- BiMo₂Nb₄W (Pmmm): ML-DFT (r2SCAN) formation energy 0.0 eV/atom